Estimates, from a fitted model

For each compound: ML-estimated forbidden gap [electronvolts]; ML-estimated volume modulus [GPa]; ML-estimated average atomic volume [Å³ per atom]; ML-estimated formation enthalpy [eV/atom]
Tb2SeO6, 4.53 135 12.92 -2.68
CsSmSiSe$_4$ [No. 19], 2.63 21.3 30.6 -1.47
Ce$_3$GaO$_7$, 3.11 171 13.67 -3.39
KBaB$_{4.75}$La$_{0.25}$O$_9$, 4.44 38.1 12.91 -2.83
Ga$_{0.796}$In$_{0.204}$As$_{0.17}$Sb$_{0.83}$, 0.55 58 28.5 -0.22
Sn$_{0.2492}$Ge$_{0.7478}$Se, 0.99 35.2 24.2 -0.33
NaNd(IO$_3$)$_4$, 4.27 37.9 15.68 -1.02
Ce$_{0.9}$Y$_{0.1}$ClO, 3.08 82 19.02 -3.50